# Approximate values from a learned model for known or invented materials

According to ML-DFT-r2SCAN, amorphous Zr49Si30La21 oxide (remark: a learned potential made the glass) has a zero-frequency dielectric constant of 16.9.
According to ML-DFT-r2SCAN, amorphous ZnO-Ga2O3-MgO-Al2O3 (molar ratio 47.2:19.3:28.6:5) (remark: a learned potential made the glass) has a zero-frequency dielectric constant of 11.0.
According to ML-DFT-r2SCAN, amorphous Zn38W24Sn24Ge14 oxide (remark: a learned potential made the glass) has a zero-frequency dielectric constant of 12.5.
According to ML-DFT-r2SCAN, amorphous Ge65Se19As16 (remark: a learned potential made the glass) has a zero-frequency dielectric constant of 21.9.
According to ML-DFT-r2SCAN, amorphous Y2O3-Al2O3-WO3-MgO (molar ratio 39.2:20.8:28.8:11.2) (remark: a learned potential made the glass) has a zero-frequency dielectric constant of 15.3.
According to ML-DFT-r2SCAN, amorphous In2O3-Ta2O5 (molar ratio 87:13) (remark: a learned potential made the glass) has a zero-frequency dielectric constant of 17.6.
At the ML-DFT-r2SCAN level, amorphous Si0.55B0.31Zr0.14O0.92N0.62 (remark: a learned potential made the glass) shows a zero-frequency dielectric constant of 7.02.
According to ML-DFT-r2SCAN, amorphous HfO2-Y2O3-Al2O3 (molar ratio 92.5:4.8:2.7) (remark: a learned potential made the glass) has a zero-frequency dielectric constant of 18.8.
According to ML-DFT-r2SCAN, amorphous Hf79P21 oxide (remark: a learned potential made the glass) has a zero-frequency dielectric constant of 14.1.
According to ML-DFT-r2SCAN, amorphous Se69As27Ga4 (remark: a learned potential made the glass) has a zero-frequency dielectric constant of 10.9.
According to ML-DFT-r2SCAN, amorphous In2O3-Ga2O3-ZnO (24.6 mol% ZnO and 14.9 mol% Ga2O3, balance In2O3) (remark: a learned potential made the glass) has a zero-frequency dielectric constant of 15.2.
At the ML-DFT-r2SCAN level, amorphous SiO2-ZrO2-HfO2-Al2O3 (molar ratio 38:26.8:23.5:11.7) (remark: a learned potential made the glass) shows a zero-frequency dielectric constant of 10.9.
According to ML-DFT-r2SCAN, amorphous Ta2O5-Y2O3-TiO2-SiO2 (molar ratio 60.5:14.9:15.8:8.8) (remark: a learned potential made the glass) has a zero-frequency dielectric constant of 18.2.
According to ML-DFT-r2SCAN, amorphous TiO2-Y2O3 (molar ratio 93:7) (remark: a learned potential made the glass) has a zero-frequency dielectric constant of 30.4.
According to ML-DFT-r2SCAN, amorphous C17N8Si75 (2.154 g/cm3) (remark: a learned potential made the glass) has a zero-frequency dielectric constant of 15.7.
At the ML-DFT-r2SCAN level, amorphous Si72C5N17B6 at 2.429 g/cm³ (remark: a learned potential made the glass) shows a zero-frequency dielectric constant of 16.8.